Estimates, from a fitted model

Columns: ML-estimated band gap [electron volts]; ML-estimated Debye temperature [K]
K₁.₈Rb₀.₂AgF₄ = 1.27 251
BaAsZnH = 1.29 293
K₀.₀₄NbNa₀.₉₆S₂ = 1.23 411
Na₂HfSe₃ = 2.30 217
Cmc21 Sr2GaSbO6 = 4.21 506
Cs₂SnI₀.₂₈F₅.₇₂ = 5.21 164
K2Cu(WO4)2 = 2.48 286
Sn₀.₉₁In₀.₀₉S (Pnma, orthorhombic) = 1.09 220
Ta5P7O30 = 4.92 447
Ga₄MgS₇ = 3.50 304
K₃Nb₂SbSe₁₁ = 1.47 168
Cs₂Ba₃CoTe₅ = 1.61 126
Si₂Ru = 0.83 600
TbLuO₃ = 5.53 395
K₂BeH₄ = 5.64 378
CaRu₁.₅Os₀.₅O₆ = 0.18 386
HoFe0.92Cr0.08O3 = 2.06 474
NdIO = 4.45 203
FeBiW₂O₉ = 2.27 334
KZn₂BBr₁.₉Cl₀.₁O₃ = 6.00 219
La3W(BrO2)3 = 3.58 282
NdFe5Ge2.92Si0.08O15 = 2.23 518
BaSn2O5 = 3.46 407
RbAg2Se5.5S0.5As3 = 1.74 156
CdZn4SeTe3.92O0.08 = 1.84 212
Hf₀.₉₈Pt₀.₀₂Se₂ = 1.19 192
CsI2F3 = 2.64 126
Cs₂CdSn₃O₈ = 3.37 302
Na0.98Ag0.02O2 = 2.03 340
Cs₀.₀₅K₀.₉₅Cl = 8.34 220
Ga2TeSe4 = 1.84 213
Ge₀.₀₂TePb₀.₉₈ = 0.30 169